A fitted model's guesses.

With ML-r²SCAN, we obtain for a single Y ↔ Sn site swap in BaYSn2 (P4/mmm) (charge: 0) an energy cost of swapping two nearby atoms of 1.82 eV.
Calculations on Ru and Zr on each other's sites in YZrRu2 (P4/mmm) (charge: 0) with ML-r²SCAN yield an energy cost of swapping two nearby atoms of 3.35 eV.